Formula & Functional & Remark & Result \\
\hline
InGaAs (In fraction 0.625)/In$_{0.5}$Al$_{0.5}$As$_{0.3125}$P$_{0.6875}$ heterojunction (substrate: InP(110)) & ML-HSE06 + SOC & this method failed a lab check & valence band offset (In$_{0.625}$Ga$_{0.375}$As relative to In$_{0.5}$Al$_{0.5}$As$_{0.3125}$P$_{0.6875}$) 0.49 eV \\
InAlP (In fraction 0.5625)/Si heterojunction (substrate: ZnSe(001)) & ML-HSE06 + SOC & this method failed a lab check & valence band offset (In$_{0.5625}$Al$_{0.4375}$P relative to Si) -0.53 eV \\
CdMgS (Cd fraction 0.6875)/AlAsSb (Sb fraction 0.75) heterojunction (substrate: InP(001)) & ML-HSE06 + SOC & this method failed a lab check & valence band offset (Cd$_{0.6875}$Mg$_{0.3125}$S relative to AlAs$_{0.25}$Sb$_{0.75}$) -1.98 eV \\
AlGaP (Al fraction 0.9375)/In$_{0.5625}$Ga$_{0.4375}$As$_{0.3125}$P$_{0.6875}$ heterojunction (substrate: InP(110)) & ML-HSE06 + SOC & this method failed a lab check & valence band offset (Al$_{0.9375}$Ga$_{0.0625}$P relative to In$_{0.5625}$Ga$_{0.4375}$As$_{0.3125}$P$_{0.6875}$) -0.40 eV \\
In$_{0.625}$Ga$_{0.375}$As$_{0.3125}$Sb$_{0.6875}$/AlGaSb (Al fraction 0.1875) heterojunction (substrate: InAs(001)) & ML-HSE06 + SOC & this method failed a lab check & valence band offset (In$_{0.625}$Ga$_{0.375}$As$_{0.3125}$Sb$_{0.6875}$ relative to Al$_{0.1875}$Ga$_{0.8125}$Sb) 0.05 eV \\
In$_{0.625}$Al$_{0.25}$Ga$_{0.125}$As/In$_{0.1875}$Al$_{0.0625}$Ga$_{0.75}$As$_{0.625}$P$_{0.375}$ heterojunction (substrate: InP(001)) & ML-HSE06 + SOC & this method failed a lab check & valence band offset (In$_{0.625}$Al$_{0.25}$Ga$_{0.125}$As relative to In$_{0.1875}$Al$_{0.0625}$Ga$_{0.75}$As$_{0.625}$P$_{0.375}$) -0.11 eV \\
In0.4375Ga0.5625As/Al0.125Ga0.875As on GaAs(001) & ML-HSE06 + SOC & this method failed a lab check & valence band offset (In$_{0.4375}$Ga$_{0.5625}$As relative to Al$_{0.125}$Ga$_{0.875}$As) 0.24 eV \\
Al$_{0.75}$Ga$_{0.25}$As$_{0.9375}$P$_{0.0625}$/GaAsP (P fraction 0.1875) heterojunction (substrate: GaAs(001)) & ML-HSE06 + SOC & this method failed a lab check & valence band offset (Al$_{0.75}$Ga$_{0.25}$As$_{0.9375}$P$_{0.0625}$ relative to GaAs$_{0.8125}$P$_{0.1875}$) -0.41 eV \\
GaAs/Al$_{0.3125}$Ga$_{0.6875}$As$_{0.8125}$Sb$_{0.1875}$ heterojunction (substrate: AlAs$_{0.8125}$Sb$_{0.1875}$(001)) & ML-HSE06 + SOC & this method failed a lab check & valence band offset (GaAs relative to Al$_{0.3125}$Ga$_{0.6875}$As$_{0.8125}$Sb$_{0.1875}$) 0.03 eV \\
GeSn (Sn fraction 0.125)/GaAs heterojunction (substrate: Ge(110)) & ML-HSE06 + SOC & this method failed a lab check & valence band offset (Ge$_{0.875}$Sn$_{0.125}$ relative to GaAs) 0.86 eV \\
InGaAs (In fraction 0.25)/Al$_{0.6875}$Ga$_{0.3125}$As$_{0.875}$P$_{0.125}$ heterojunction (substrate: GaAs(001)) & ML-HSE06 + SOC & this method failed a lab check & valence band offset (In$_{0.25}$Ga$_{0.75}$As relative to Al$_{0.6875}$Ga$_{0.3125}$As$_{0.875}$P$_{0.125}$) 0.54 eV \\
Al$_{0.3125}$Ga$_{0.6875}$As$_{0.5}$P$_{0.5}$/In$_{0.1875}$Ga$_{0.8125}$As$_{0.625}$P$_{0.375}$ heterojunction (substrate: Al$_{0.9375}$Ga$_{0.0625}$As(001)) & ML-HSE06 + SOC & this method failed a lab check & valence band offset (Al$_{0.3125}$Ga$_{0.6875}$As$_{0.5}$P$_{0.5}$ relative to In$_{0.1875}$Ga$_{0.8125}$As$_{0.625}$P$_{0.375}$) -0.19 eV \\